ML estimates for real and hypothetical materials (not first-principles results)

Calculations on TiCoGe [P4/nmm] with ML-r2SCAN meta-GGA yield a ρ<sub>0λ</sub> product of 17.7 ×10⁻¹⁶ Ω m².

Calculations on La2ZnGa3 [Pmm2] with ML-r2SCAN meta-GGA yield a ρ<sub>0λ</sub> product of 20.2 ×10⁻¹⁶ Ω m².

Calculations on Ba3Si2GePd3Rh [P-4m2] with ML-r2SCAN meta-GGA yield a ρ<sub>0λ</sub> product of 20.9 ×10⁻¹⁶ Ω m².

Calculations on CaMgSn<sub>2</sub> [Pnma] with ML-r2SCAN meta-GGA yield a ρ<sub>0λ</sub> product of 44.5 ×10⁻¹⁶ Ω m².

With ML-r2SCAN meta-GGA, we obtain for NbNi3Mg2 [P4/mmm] a ρ<sub>0λ</sub> product of 10.1 ×10⁻¹⁶ Ω m².

Calculations on La<sub>2</sub>MnLi<sub>4</sub>Ga<sub>3</sub> [P-4m2] with ML-r2SCAN meta-GGA yield a ρ<sub>0λ</sub> product of 28.8 ×10⁻¹⁶ Ω m².

Calculations on Th2Pt2Cd [P4/mbm] with ML-r2SCAN meta-GGA yield a ρ<sub>0λ</sub> product of 16.5 ×10⁻¹⁶ Ω m².

Calculations on BaAg<sub>2</sub>P<sub>2</sub> [I4/mmm] with ML-r2SCAN meta-GGA yield a ρ<sub>0λ</sub> product of 50.4 ×10⁻¹⁶ Ω m².

Calculations on Dy<sub>5</sub>Y<sub>15</sub>Zn<sub>3</sub>Fe<sub>12</sub>CuAu<sub>4</sub> [Cmmm] with ML-r2SCAN meta-GGA yield a ρ<sub>0λ</sub> product of 29.9 ×10⁻¹⁶ Ω m².

Calculations on Al<sub>2</sub>SiSnRu<sub>4</sub> [R-3m] with ML-r2SCAN meta-GGA yield a ρ<sub>0λ</sub> product of 12.4 ×10⁻¹⁶ Ω m².

Calculations on Ru<sub>2</sub>SnTe [Pmn2<sub>1</sub>] with ML-r2SCAN meta-GGA yield a ρ<sub>0λ</sub> product of 24.2 ×10⁻¹⁶ Ω m².

Calculations on BaSr6Y [C2/m] with ML-r2SCAN meta-GGA yield a ρ<sub>0λ</sub> product of 48.6 ×10⁻¹⁶ Ω m².

Calculations on Nb<sub>8</sub>SnHg<sub>21</sub>Au<sub>42</sub>F<sub>6</sub> [P1] with ML-r2SCAN+rVV10 yield a ρ<sub>0λ</sub> product of 27.5 ×10⁻¹⁶ Ω m².

Calculations on Dy2Zn4Rh2CO7 [Cmcm] with ML-r2SCAN meta-GGA yield a ρ<sub>0λ</sub> product of 47.2 ×10⁻¹⁶ Ω m².

With ML-r2SCAN+rVV10, we obtain for LiPtBr4 [Cccm] a ρ<sub>0λ</sub> product of 45.6 ×10⁻¹⁶ Ω m².

With ML-r2SCAN meta-GGA, we obtain for Ca<sub>2</sub>AgGa<sub>7</sub> [P4mm] a ρ<sub>0λ</sub> product of 21.1 ×10⁻¹⁶ Ω m².

Calculations on WMnPdIr [Pmmm] with ML-r2SCAN meta-GGA yield a ρ<sub>0λ</sub> product of 13.6 ×10⁻¹⁶ Ω m².

With ML-r2SCAN meta-GGA, we obtain for Y<sub>2</sub>ScHfPt<sub>2</sub> [Ibam] a ρ<sub>0λ</sub> product of 17.6 ×10⁻¹⁶ Ω m².

With ML-r2SCAN meta-GGA, we obtain for GaSiGeAu<sub>2</sub> [C2/m] a ρ<sub>0λ</sub> product of 19.0 ×10⁻¹⁶ Ω m².

With ML-r2SCAN meta-GGA, we obtain for Hf<sub>2</sub>Ni<sub>9</sub>Ga [P4/mmm] a ρ<sub>0λ</sub> product of 28.0 ×10⁻¹⁶ Ω m².

With ML-r2SCAN meta-GGA, we obtain for Mg<sub>4</sub>Zn<sub>4</sub>Pd<sub>3</sub>Au [P-31m] a ρ<sub>0λ</sub> product of 11.0 ×10⁻¹⁶ Ω m².

Calculations on ZrRh<sub>6</sub>SnP<sub>3</sub> [P-6m2] with ML-r2SCAN meta-GGA yield a ρ<sub>0λ</sub> product of 22.0 ×10⁻¹⁶ Ω m².

Calculations on NiPt<sub>6</sub>Ge [Fmmm] with ML-r2SCAN meta-GGA yield a ρ<sub>0λ</sub> product of 11.0 ×10⁻¹⁶ Ω m².

With ML-r2SCAN meta-GGA, we obtain for Zr<sub>2</sub>AlAs [R-3m] a ρ<sub>0λ</sub> product of 27.4 ×10⁻¹⁶ Ω m².